Machine-learning estimates, not calculations

monoclinic ZrO2 (space group P21/c), Sb at a Zr site beside Ga substituting for Zr
functional: ML-predicted HSE06
remark: shallow levels aren't counted
transition level below conduction band (+2/+1): 4.85 eV

zinc-blende SiGe, Mg atom occupying a Ge site next to Pd replacing a Ge atom, an ordered alloy
functional: ML-predicted HSE06
remark: shallow levels aren't counted
transition level below conduction band (-1/-2): 0.54 eV

monoclinic HfO2 (space group P21/c), manganese replacing a hafnium atom paired with interstitial nitrogen
functional: ML-predicted HSE06
remark: shallow levels aren't counted
transition level below conduction band (0/-1): 2.82 eV

w-AlN, Ti substituting for Al and Se substituting for N side by side
functional: ML-estimated HSE06
remark: shallow levels aren't counted
+2/+1 level below the conduction band minimum: 2.94 eV

α-quartz SiO2, nearest-neighbour pair of one Y atom in place of a host Si atom and one N atom in place of a host O atom
functional: ML-HSE06
remark: shallow levels aren't counted
CBM-referenced depth of ε(0/-1): 4.24 eV

bulk 2H-WSe2, interstitial Ni beside a Sr_W substitution
functional: ML-estimated HSE06
remark: shallow levels aren't counted
-1/-2 level below the conduction band minimum: 0.53 eV

β-Si3N4, Cd on Si's site next to Ga on Si's site
functional: surrogate HSE06
remark: shallow levels aren't counted
depth of the -2/-3 level below the CBM: 3.25 eV

rutile TiO2 (space group P42/mnm), single Cu atom replacing Ti in the first coordination shell of the K-on-Ti substitution
functional: ML-HSE06
remark: shallow levels aren't counted
transition level below conduction band (-2/-3): 1.98 eV

4H-SiC, complex of substitutional Cl on the Si site and P substituting for C at nearest-neighbour separation
functional: ML-HSE06
remark: shallow levels aren't counted
distance of the +2/+1 level below the conduction band: 1.52 eV

InGaZnO4 (space group P2/m), Sr occupying one Ga site paired with P substituting for In at nearest-neighbour distance, an ordered alloy
functional: estimated HSE06
remark: shallow levels aren't counted
transition level below conduction band (+2/+1): 2.63 eV

wurtzite GaN (space group P63mc), complex of interstitial chromium and an iron interstitial
functional: ML-predicted HSE06
remark: shallow levels aren't counted
+2/+1 level below the conduction band minimum: 1.07 eV

zinc-blende GaAs (space group F-43m), nearest-neighbor pair of a Cr atom at an interstitial site and substitutional B on the Ga sublattice
functional: ML-estimated HSE06
remark: shallow levels aren't counted
+1/0 transition level relative to the CBM (downward): 0.39 eV

bulk 2H-MoS2, complex of a single W atom replacing Mo and substitutional B on the Mo site at nearest-neighbour separation
functional: estimated HSE06
remark: shallow levels aren't counted
-2/-3 level below the conduction band minimum: 0.2 eV

α-Al2O3, boron substituting for aluminum next to an extra, interstitial carbon atom
functional: surrogate HSE06
remark: shallow levels aren't counted
0/-1 thermodynamic level below the CBM: 2.74 eV

rhombohedral perovskite LaAlO3, single Be atom replacing Al in the first coordination shell of the Sr_La substitutional defect
functional: ML-HSE06
remark: shallow levels aren't counted
transition level below conduction band (-1/-2): 4.42 eV

zinc-blende InP (space group F-43m), Ni on In's site next to interstitial C
functional: ML-estimated HSE06
remark: shallow levels aren't counted
+1/0 thermodynamic level below the CBM: 0.49 eV